Rough figures, taken from calculations and perturbed at random

| Formula | Space group | Case | Method | Remark | Result |
|---|---|---|---|---|---|
| alpha-Ge | - | carbon atom occupying a germanium site next to nitrogen in place of one germanium atom | approximate HSE06 | - | transition level above valence band (-1/-2) 1.09 eV |
| bixbyite Y2O3 | - | Al on Y's site next to a vacancy of Y | approximate HSE06 | the host may rearrange around Al_Y–v_Y(-1) | -1/-3 thermodynamic level (from VBM) 2.73 eV |
| β-Ga2O3 | C2/m | Li_Ga-S_O complex | approximate HSE06 | - | transition level above valence band (0/-2) 2.42 eV |
| 4H-carborundum | P6_3mc | complex formed by silicon-site vanadium and a carbon vacancy defect | approximate hybrid DFT (HSE06) | - | acceptor ionization energy (0/-) 1.84 eV |